Provenance: each value below was estimated by a machine-learned model emulating the named method, and none was calculated or measured. Some random noise has been added.

Here the complex binding energy (positive means attraction) for neutral pair from neutral constituents for a pair made of Re replacing La and interstitial Na in hexagonal La2O3 is given by surrogate DFT-HSE06 as about 1.9 eV.
What does surrogate DFT-HSE06 give for the interstitial-to-cluster binding energy of a single W interstitial held at a vacant site bordered by two Se in substitutional positions in diamond cubic silicon (Fd-3m) (remark: all defects neutral)? 2.0 eV.
Evaluating the interface segregation energy (lowest-energy interface site minus semiconductor bulk site) for interstitial Ag at the boundary between SiGe(110) and a film of PtSi (remark: an idealized interface) with surrogate DFT-r2SCAN gives about -2.2 eV.
In this work, the pair binding energy (neutral defects, positive if bound) for a defect pair of the boron interstitial and a substitutional silicon atom in germanium (Ge) at the surrogate DFT-HSE06 level is about 0.24 eV.
In the surrogate DFT-r2SCAN description of S on a host lattice site at the boundary between Si(111) and a film of Ti2In5 (remark: an idealized interface), the dopant segregation energy (positive if the dopant prefers the semiconductor interior to every interface site) is about -2.3 eV.
The entry for Pt(111) on AlF3(01-12) with Ti at an areal density of 12.5 nm^-2 where the two meet (remark: not checked against measurements) records the surrogate DFT-r2SCAN relaxed separation work (lower of the values for leaving the impurity on the film or on the substrate) as 0.8 J/m2.
If you need the pair binding energy (positive if bound) for neutral defects for a carbon-for-oxygen substitution complexed with interstitial niobium (C_{O}–Nb_{i}) in fluorite ceric oxide, surrogate DFT-HSE06 gives about 2.64 eV.
For the Re(0001)/MoSi2(001) junction incorporating 2.8 atoms of Zr per square nanometre (remark: this method has passed no lab check, and failed one on pairs that react), the surrogate r2SCAN+rVV10 interfacial work of separation is about 4.5 J/m2.
In this work, the binding energy of the complex (energy cost of separating the pair) for neutral defects for a Hf interstitial defect paired with an O interstitial defect in calcium fluoride (CaF2) (Fm-3m) at the surrogate DFT-HSE06 level is about 9.5 eV.
For the interstitial-to-cluster binding energy for one Ti atom in an interstitial position added to a vacancy whose nearest neighbours include four C in Si (remark: all defects neutral), the surrogate DFT-HSE06 value is 4.16 eV.
Next is the Al-on-Si substitution at the interface of RhSi (FeSi type) on Si(110) (remark: an idealized interface), where surrogate DFT-r2SCAN puts the minimum segregation energy (interface minus semiconductor interior, at the most favourable site) at about -1.6 eV.
The predicted Eb (neutral defects, > 0 is attractive) for substitutional Na complexed with an interstitial vanadium atom in diamond cubic silicon (Fd3̄m, #227), using surrogate DFT-HSE06, is 2.64 eV.
Surrogate DFT-HSE06 predicts the binding energy of the complex (neutral pair from neutral constituents, energy released on pairing) for a defect pair of an interstitial palladium atom and germanium-site vanadium in zinc-blende Si0.5Ge0.5 (ordered alloy) to be about 1.5 eV.
Entry for Rh(001) on tetragonal zirconia-type HfO2(101) with 7.4 atoms/nm² of C between them (remark: not checked against measurements): surrogate DFT-r2SCAN relaxed work of separation (impurity left on the energetically preferred surface) = about 0.6 J/m2.
Next is tin on the silicon site neighboring gallium on the germanium site in zinc blende SiGe (alloy in an ordered configuration), where surrogate DFT-HSE06 puts the binding energy of the complex (positive = bound) for neutral defects at 0.14 eV.
